Sr2TaTiIr2(11-22) slab in P-6m2 by ML-DFT-r2SCAN → work function Φ 2.9 eV
Zn2ScCu2TaO8 in P4/mmm, (103) surface by ML-DFT-r2SCAN → E_surf 1.1 J/m2
wolfram, dilute Pd impurity by ML-DFT-r2SCAN → impurity solution energy relative to its pure element 1.5 eV
GaAs/InAs heterojunction (substrate: GaAs(001)) by ML-HSE06 with spin–orbit coupling (remark: this method failed a lab check) → valence-band offset (first layer minus the second layer) -0.4 eV
MgSiO3 in R-3, I on O's site, in the growth that favours it most by ML-r²SCAN with HSE06 band edges (remark: further charges may be stable) → formation energy for E_F in the middle of the band gap 5.8 eV
silicon lanthanum aluminum oxide glass (Si0.74La0.21Al0.05O1.87) by an ML model of a learned potential → ρ 3.1 g/cm^3
Al37Ba7.2B3.8O19.2N32.8 glass by ML-DFT-r2SCAN (remark: a learned potential made the glass) → static dielectric constant 11
ZrBeCdS4 in P2 by ML-DFT-r2SCAN → hole effective mass m_h* 0.9 m₀
Na3B6O10Cl in P212121, at 300 K by ML-DFT-r2SCAN → phonon thermal conductivity of the isotopically pure crystal 1.4 W/m·K
Na4Hf2CdMoO3F14 in P-1 by ML-r²SCAN+rVV10 → incompressibility 44 GPa
NiMg8Pt6(01-15) slab in R-3 by ML-DFT-r2SCAN → E_surf 1.3 J/m2
Bi2Mg8O11 in C2 by ML-DFT-HSE06 → predicted E_gap 2.3 eV
monolayer HfS2 on Pb(100) by ML-r²SCAN+rVV10 → unrelaxed work of adhesion 0.4 J/m2
β-Ga2O3/β-Al1.25In0.5Ga0.25O3 heterojunction (substrate: β-AlIn0.5Ga0.5O3(001)) by an ML model of a dielectric-dependent hybrid with spin–orbit coupling (remark: this method failed a lab check) → conduction-band offset (second layer minus the first layer) 0.5 eV
Sc16.6Y14.5P6.2B4.1O38.6N19.9 glass by ML-r²SCAN+rVV10 (remark: a learned potential made the glass) → energy of formation -2.9 eV per atom
Au6TeO12(0001) slab in R-3 by ML-DFT-r2SCAN → ionization potential 7.1 eV
Zr-H-Si glass (32 at.% H and 4 at.% Si, balance Zr, 2.568 g/cm3) by ML-r²SCAN+rVV10 (remark: a learned potential made the glass) → Young's modulus (Y) 117 GPa
monolayer GeSe on Pt(100) by ML-r²SCAN+rVV10 with HSE06 band edges (remark: this method failed a lab check) → electron Schottky barrier 0.8 eV
Se-Sb-Ge-Te glass (32 at.% Sb, 21 at.% Ge and 14 at.% Te, balance Se) by ML-r²SCAN+rVV10 (remark: a learned potential made the glass) → ρ 5.4 g/cm^3
Mn2Ni5Al in P4/mmm by ML-r²SCAN+rVV10 → shear modulus of elasticity 94 GPa
RuO2(100) (rutile structure) covered by Al3Sc(111) by ML-r²SCAN+rVV10 (remark: this method failed a lab check) → interfacial work of separation 4.5 J/m2
(Sn0.82Si0.18)O2 glass by ML-DFT-r2SCAN (remark: a learned potential made the glass) → static dielectric constant 13
Ba3SrRu2O9 in P-3m1 by ML-DFT-r2SCAN → clamped-ion dielectric permittivity ε(∞) 5.9
CaScFeGeO6(011) slab in P2_1/c by ML-DFT-r2SCAN → ionization potential 5.2 eV
La2Zn6Ge3 in P-62m by ML-DFT-r2SCAN → ħω_p 1.5 eV
ZnO(11−20) (wurtzite structure) covered by RuAl(110) by ML-r²SCAN+rVV10 with HSE06 band edges → electron Schottky barrier 0.0 eV
amorphous SiO2/HfO2 with an oxide layer of 50% Ac and 50% U by ML-DFT-r2SCAN (remark: a learned potential made the glass; this method failed a lab check; the HfO2 is largely crystalline) → Vth change -0.33 V
Hf3Se in Cmcm, (021) surface by ML-DFT-r2SCAN → work function Φ 3.8 eV
U2VSe6(100) slab in C2/m by ML-r²SCAN+rVV10 → E_surf 0.3 J/m2
monolayer Bi2Se3 contacted by Cu(110) by ML-r²SCAN+rVV10 with HSE06 band edges (remark: this method failed a lab check) → electron Schottky barrier -0.8 eV
H-B-Zr glass (42 at.% B and 11 at.% Zr, balance H, 1.966 g/cm3) by ML-r²SCAN+rVV10 (remark: a learned potential made the glass) → Young's modulus (Y) 152 GPa
SrMgSn2Te2O12 in P-42m by ML-r²SCAN+D4 → predicted E_gap 2.4 eV